Surrogate-model predictions

Q: What does surrogate r2SCAN+rVV10 give for tetragonal CoPt(001) on cubic antiperovskite Ca₃PN(100) (remark: this method failed a lab check: work of separation)?
A: The ideal work of separation (W_sep) is 2.27 J/m^2.

Task: estimate the surrogate r2SCAN+rVV10 result for Ibam SiSe2(100) on P-4m2 Ga2AsP(100) [zincblende (110)].
Answer: ideal work of separation (W_sep) 0.19 J/m^2